Output of a DFT surrogate for known or invented materials (not calculations)

At the ML-DFT-r2SCAN level, LaRh2Ge4 (space group Pnma) shows an incompressibility of 124 GPa.
According to ML-r2SCAN+rVV10 with HSE06 band edges, monolayer phosphorene on Cu(110) (remark: this method failed a lab check) has a Schottky barrier to the conduction band of 0.44 eV.
According to an ML model of a calculation of effective masses (r2SCAN on HSE06's structure, without spin-orbit coupling), LaAsO4 (lanthanum arsenate) (space group I41/amd, No. 141) has a direction-averaged hole mass of 3.21 m_e.
According to ML-r2SCAN+U, Cr3NiO24P6Te2 (space group P1, No. 1) has a me* of 12.1 m_e.
At the ML-DFT-r2SCAN level, an amorphous SiO2–HfO2 dielectric stack incorporating a layer of V–Na–O with cation fractions of 75% V and 25% Na (remark: a learned potential made the glass; this method failed a lab check; the HfO2 is largely crystalline) shows a change in threshold voltage of -0.726 V.
According to ML-r2SCAN+rVV10, amorphous Si9Sb43S48 (remark: a learned potential made the glass) has a mass density of 4.02 g/cm^3.
At the ML-r2SCAN+rVV10 with HSE06 band edges level, a Ca2Nb2O7 (110) [Fd-3m]/Sr3P2O8 (01-12) [R-3m] junction shows a valence band discontinuity ΔEv (positive if higher in Ca2Nb2O7) of 1.49 eV.
According to ML-DD-RSH-CAM, calcium-site cadmium (CdCa) in α-calcium fluoride (remark: further charges may be stable) has a (0/-1) level relative to the valence band maximum of 9.34 eV.
At the ML-r2SCAN+U level, Sr3BiFeTi3O12 (space group C2/m) shows a modulus of elasticity in shear of 90 GPa.
According to ML-r2SCAN+rVV10, C3H5N9O4 (space group P21/m, No. 11) has an effective mass (holes) of 9.0 m_e.
At the ML-DFT-r2SCAN level, Ru3Ir deposited on amorphous HfO2 (remark: a learned potential made the glass) shows a work of separation with slabs frozen at the interface geometry of 2.07 J/m².
At the ML-DFT-r2SCAN level, Br3Ca7H4N8 (space group C2/c, No. 15) shows an estimated energy band gap of 0.07 eV.
According to ML-DFT-r2SCAN, Ba7F48MnSiSn7 (space group C2/m, No. 12) has a formation energy from the elements of -3.32 eV atom⁻¹.
According to ML-r2SCAN+rVV10, amorphous Ni58Al26P16 oxynitride with 24% N (remark: a learned potential made the glass) has a modulus of elasticity of 117 GPa.
According to ML-r2SCAN with HSE06 band edges, the Yb–AlN (000-1) interface (remark: this method failed a lab check) has a Schottky barrier to the conduction band of 2.15 eV.
At the ML-r2SCAN+U and HSE06 level, Cr3Mn2O19P4RhZn2 (space group P-1, No. 2) shows a static k value of 9.3.
According to ML-r2SCAN with HSE06's shift, a-Lu0.5Ti0.4Zr0.1O1.75 (remark: a learned potential made the glass; this method failed a lab check) has an estimated Eg (Tauc) of 4.38 eV.
At the ML-r2SCAN+rVV10 level, AuNbS3 (space group Cmcm, No. 63) shows a formation energy from the elements of -0.75 eV atom⁻¹.
At the ML-DFT-r2SCAN level, InSnSr2 (space group P1, No. 1) shows a plasma frequency of 1.61 eV.
At the ML-r2SCAN with HSE06 band edges level, tin-site yttrium (YSn) in Ba2Sn (space group Pnma, No. 62) (remark: further charges may be stable) shows a (+1/0) level relative to the valence band maximum of 0.14 eV.
At the ML-DFT-HSE06 level, a (100)-oriented surface of O3ScSi (space group P21/c, No. 14) (from the bulk band edges) shows a valence band maximum below the vacuum level of 6.17 eV.
At the ML model of a dielectric-dependent hybrid+SOC level, the β-Al1.25In0.5Ga0.25O3/β-Al0.75In0.5Ga0.75O3 heterojunction grown on β-Al1.25Sc0.5Ga0.25O3(−201) (remark: this method failed a lab check) shows a valence band discontinuity ΔEv (positive if higher in β-Al1.25In0.5Ga0.25O3) of -0.19 eV.
According to ML-DFT-HSE06, Si vacancy in Ag2CdSiSe4 (space group Pmn21) (remark: further charges may be stable) has a (+1/0) level relative to the valence band maximum of 0.53 eV.
At the ML-HSE06+SOC level, the CdS/Al0.25In0.75P heterojunction grown on InAs(110) (remark: this method failed a lab check) shows a valence band discontinuity ΔEv (positive if higher in CdS) of -0.88 eV.
According to ML-DFT-r2SCAN, Co0.4W0.2B0.4 metallic glass (remark: a learned potential made the glass) has a mass density of 11.15 g/cm^3.
At the ML-PBE0 level, LaBO3 (lanthanum borate) (space group P63/m, No. 176) shows a static k value of 12.6.
According to ML-HSE06+SOC, the In0.3125Ga0.6875As0.0625Sb0.9375/InSb0.5P0.5 heterojunction grown on In0.6875Ga0.3125Sb(001) (remark: this method failed a lab check) has a valence band discontinuity ΔEv (positive if higher in In0.3125Ga0.6875As0.0625Sb0.9375) of 0.31 eV.
According to ML-r2SCAN+U, a (11-1)-oriented surface of F6K2MnNa (space group C2/m, No. 12) has a surface energy of 0.40 J/m².
According to ML-DFT-r2SCAN, the (100) surface of Na4Hf4O11 (space group Pm) has a surface energy of 0.94 J/m².
According to ML-DFT-r2SCAN, Y9Lu9Zr8N28 (space group P4mm) has an estimated energy band gap of 0.00 eV.
At the ML-DFT-r2SCAN level, GePtTe (space group Pca21, No. 29) shows a static k value of 30.8.
According to ML-r2SCAN+rVV10, CoGaLiNb (space group F-43m, No. 216) (temperature: 300) has an isotope-pure κph at T = 300 K, averaged over directions (BTE, r2SCAN) of 26.9 W/mK.